Machine-learning estimates, not calculations

crystal; functional; remark; result
dicalcium silicide (100) [Pnma]/titanium dioxide (100) [P42/mnm]; surrogate r2SCAN+rVV10; -; separation work 1.2 J m⁻²
BaAg5 (11-21) [P6/mmm]/calcium pyrotantalate (100) [Fd-3m]; surrogate r2SCAN+rVV10; this method failed a lab check: work of separation; separation work 1.42 J m⁻²
vanadium (110) [Im-3m]/lanthanum copper oxyselenide (100) [P4/nmm]; surrogate r2SCAN+rVV10; this method failed a lab check: work of separation; separation work 2.62 J m⁻²
PtTe (0001) [R-3m]/thorium monophosphide (100) [Fm-3m]; surrogate r2SCAN+rVV10; -; separation work 1.09 J m⁻²
Pm-3n Mo3Ge(100) on P213 RuGe(100); surrogate r2SCAN+rVV10; this method failed a lab check: work of separation; separation work 4.63 J m⁻²
iron platinum (101) [P4/mmm]/HfMo2 (111) [Fd-3m]; surrogate r2SCAN+rVV10; -; separation work 4.76 J m⁻²
RbLaS2 (10-14) [R-3m]/niobium iron antimonide (110) [F-43m]; surrogate r2SCAN+rVV10; -; separation work 1 J m⁻²
nickel diantimonide (010) [Pnnm]/calcium tungstate (001) [I41/a]; surrogate r2SCAN+rVV10; this method failed a lab check: work of separation; separation work 0.32 J m⁻²
tantalum pentoxide (100) [C2/c]/rubidium oxide (111) [Fm-3m]; surrogate r2SCAN+rVV10; -; separation work 0.56 J m⁻²
R-3c NdAlO3(0001) on R-3m Cs2O(0001); surrogate r2SCAN+rVV10; -; separation work 0.58 J m⁻²
niobium pentoxide (100) covered by scandium (0001); surrogate r2SCAN+rVV10; this method failed a lab check: a work of adhesion's change between two substrates; ideal work of separation (W_sep) 5.75 J m⁻²
NaTmS2 (10-14) [R-3m]/copper niobium selenide (100) [P-43m]; surrogate r2SCAN+rVV10; -; separation work 0.83 J m⁻²
scandium monotelluride (10-10) [P63/mmc]/platinum ditelluride (0001) [P-3m1]; surrogate r2SCAN+rVV10; -; separation work 0.35 J m⁻²
P63/mmc PtSb(10-10) on Ibam Ba2ZnBi2(110); surrogate r2SCAN+rVV10; this method failed a lab check: work of separation; separation work 0.85 J m⁻²
TbHg (111) [Pm-3m]/MgO2H2 (0001) [P-3m1]; surrogate r2SCAN+rVV10; this method failed a lab check: work of separation; separation work 0.9 J m⁻²
Fm-3m Ag(111) on I4/mcm Nb5Si3(100); surrogate r2SCAN+rVV10; -; separation work 2.57 J m⁻²